# Estimates from a network trained on simulations (not simulated directly)

YScO3/PbTi0.75Hf0.25O3 heterojunction, (001) orientation, at the in-plane lattice constant of KTaO3; an ML model of a dielectric-dependent hybrid with spin–orbit coupling (remark: this method failed a lab check); valence band offset (YScO3 relative to PbHf0.25Ti0.75O3) -1.0 eV
thallium in tantalum at 900 K; ML-r2SCAN; ΔG_seg at grain boundaries -0.5 eV
a-AlNbTaOx (Al:Nb:Ta = 52:32:16); ML-r2SCAN (remark: a learned potential made the glass); DC dielectric constant 14
PbMoO4 (P21, no. 4); ML-HSE06; estimated bandgap 3.9 eV
SbYS3 (R3c, no. 161); ML-HSE06; estimated bandgap 2.2 eV
1L HfSe2 supported on NbC(100); ML-r2SCAN+rVV10 with HSE06 band edges (remark: this method failed a lab check); n-type SBH 0.2 eV
YBiCr2O6 (R3, no. 146), neutral vacant oxygen site, O-rich chemical potentials; ML-r2SCAN+U; defect formation enthalpy ΔHf 5.0 eV
Pd(111) deposited on Na2O(111); ML-r2SCAN+rVV10 (remark: this method failed a lab check); interfacial cleavage energy 0.7 J m-2
Y4MnCo9Ge6P4 (I4mm, no. 107); ML-r2SCAN; bulk modulus B0 139 GPa
P4/nmm LaSF(001) on F-43m SiC(111)B; ML-r2SCAN+rVV10 (remark: this method failed a lab check); work of separation (WoS) 1.6 J m-2
ordered Mg0.5Zn0.5Ga14Ag (R3m, no. 160); ML-r2SCAN; ωp 5.5 eV
amorphous Si41La37Ca22 oxide; ML-r2SCAN (remark: a learned potential made the glass); formation energy per atom (ΔEf) -3.4 eV atom⁻¹
AgZnGaSe3 (100) surface (Cm, no. 8), from the bulk band edges; ML-HSE06; ionization potential (IP) 5.6 eV
Y5AgSe8 (I-4, no. 82); ML-r2SCAN+rVV10; hole effective mass 1.0 m0
CsRbSiPb (P23, no. 195); ML-r2SCAN; shear modulus 6 GPa
amorphous SiO2/HfO2 with an oxide layer of Nd, at 3.6×10¹⁴ cations/cm²; ML-r2SCAN (remark: a learned potential made the glass; this method failed a lab check; the HfO2 is largely crystalline); shift in threshold voltage -0.57 V
GaSb0.875As0.125/GaSb heterojunction, (001) orientation, at the in-plane lattice constant of AlAs0.25Sb0.75; ML-HSE06 with spin–orbit coupling (remark: this method failed a lab check); conduction band offset (GaSb relative to GaAs0.125Sb0.875) 0.2 eV
In0.375Ga0.625As0.0625Sb0.9375/InSb0.25As0.75 heterojunction, (001) orientation, at the in-plane lattice constant of GaSb; ML-HSE06 with spin–orbit coupling (remark: this method failed a lab check); valence band offset (In0.375Ga0.625As0.0625Sb0.9375 relative to InAs0.75Sb0.25) 0.4 eV
amorphous SiO2/HfO2 with a mixed-oxide dipole layer (75% Sm, 25% Nb); ML-r2SCAN (remark: a learned potential made the glass; this method failed a lab check; the HfO2 is largely crystalline); shift in threshold voltage -0.36 V
LaSi on 4H-SiC(0001); ML-r2SCAN; interfacial energy σ 1.8 J m-2
Li2ScIO6 (110) surface (Cm, no. 8), from the bulk band edges; ML-r2SCAN; ionization potential (IP) 7.0 eV
Ir(111) deposited on MoC(10−11); ML-r2SCAN+rVV10 (remark: this method failed a lab check); interfacial cleavage energy 4.6 J m-2
CaZrGe2O7 (C2, no. 5), interchange of one Ca atom and one Zr atom, charge: 0; ML-r2SCAN; E_f (close antisite pair) 1.6 eV
FeCo(110) contact on AlInP2(100) [zincblende (110)]; ML-r2SCAN+rVV10 with HSE06 band edges (remark: this method failed a lab check); n-type SBH 0.7 eV
Fe6O5 (10-1) surface (C2/m, no. 12); ML-r2SCAN+rVV10; γ_surf 0.9 J m-2
Mn2ScO4 (Imma); ML-r2SCAN; shear modulus 53 GPa
TiSb12O20 (I23, no. 197); ML-r2SCANh (remark: without LO-TO splitting); highest Γ-point phonon frequency 779 1/cm
Mo6ScSi (Pm-3); ML-r2SCAN; shear modulus 114 GPa
Cu2In2SeS3 (C2), V on In's site, in the growth that favours it most; ML-r2SCAN with HSE06 band edges (remark: further charges may be stable); defect formation enthalpy with the Fermi energy at midgap 0.8 eV
La5RhTe4 (110) surface (P-42m, no. 111); ML-r2SCAN; E_vac − EF 2.9 eV
RhTl2CuSe4 (I-4, no. 82); ML-r2SCAN+rVV10 (remark: without LO-TO splitting); highest Γ-point phonon frequency 235 1/cm
a-AlHfSrOx (Al:Hf:Sr = 63:24:13); ML-r2SCAN with HSE06's shift (remark: a learned potential made the glass; this method failed a lab check); estimated E_Tauc 5.8 eV